Machine-learning estimates, not calculations

Task: estimate the ML-DFT-HSE06 result for Mn on Ga's site next to W on Ga's site in wurtzite GaN (space group P63mc).
Answer: Eb for Mn_Ga× + W_Ga••• → (Mn_Ga–W_Ga)••• (positive = bound) 0.25 eV

Task: estimate the ML-estimated DFT-HSE06 result for the Ge-O pair (Ge_Sn–O_i) in alpha-stannous oxide (space group P4/nmm, tetragonal).
Answer: Eb for neutral defects (positive = bound) 0.21 eV